Rough figures, taken from calculations and perturbed at random

{"formula": "monoclinic hafnium oxide", "case": "defect pair of Hf-site Ba and an O monovacancy (Ba_Hf–V_O)", "xc": "approximate HSE06 hybrid DFT", "remark": "at or just beyond a band edge in HSE06", "(-3/-4) charge transition level above the VBM [eV]": 5.86}